# Surrogate-model predictions for real and hypothetical materials (not calculations)

a RuSb/ZnS (001) stack was studied in ML-r²SCAN with HSE06 band edges (remark: this method failed a lab check), where its electron barrier equals 1.76 eV.
Within ML-HSE06 hybrid DFT, Br at the Se position in Rb$_{2}$Pd$_{3}$Se$_{4}$ (space group Fddd) (remark: further charges may be stable) is found to have a transition level above valence band (+1/0) of 1.04 eV.
The (110) facet of FeZn$_{4}$ (space group I4/m) was studied in ML-r2SCAN meta-GGA, where its adsorption energy of CO by r2SCAN equals -1.04 eV.
amorphous Al$_{2}$O$_{3}$-doped Ta$_{2}$O$_{5}$ (24 mol% Al$_{2}$O$_{3}$) was studied in ML-r2SCAN meta-GGA (remark: a learned potential made the glass), where its static dielectric constant equals 14.8.
1L-BiOI on a Sc (0001) electrode was studied in ML-r²SCAN+rVV10, where its unrelaxed work of separation equals 1.22 J/m².
Mo(110) on LaInO3(100) (orthorhombic perovskite structure) was studied in ML-r²SCAN+rVV10 with HSE06 band edges, where its electron barrier equals 0.76 eV.
Within ML-r2SCAN meta-GGA, ZnGa$_{3}$ON$_{3}$ (space group P1) is found to have an electronic permittivity by r2SCAN of 5.34.
NdLaO$_{3}$ (space group R3c) was studied in ML-r2SCAN meta-GGA, where its mean lattice thermal conductivity with one isotope of each element at 300 K by the Boltzmann equation in r2SCAN equals 5.5 W/(m K).
Within ML-HSE06 + SOC, the interface of Al$_{0.625}$Ga$_{0.375}$P$_{0.3125}$Sb$_{0.6875}$ with In$_{x}$Al$_{1-x}$As (x = 0.25), (110) orientation, at the in-plane lattice constant of InP (remark: this method failed a lab check) is found to have an electron barrier from the first layer into the second of -0.10 eV.
Within ML-HSE06 hybrid DFT, the (2-1-13) facet of YCr(BO$_{3}$)$_{2}$ (space group R-3) (from the bulk band edges) is found to have an ionization energy of 7.42 eV.
Ti in Ru at 800 K was studied in ML-r2SCAN meta-GGA, where its free energy of segregation to grain boundaries equals -0.28 eV.
Within ML-r2SCAN meta-GGA, the (22-1) facet of Zr$_{4}$RhIn (space group C2/c) is found to have a surface energy of 1.62 J/m2.